* CaZn2P2 (Pnma), Y on Ca's site, in the growth that favours it most: ML-r2SCAN with HSE06 band edges (remark: further charges may be stable) E_form (EF at midgap) 0.63 eV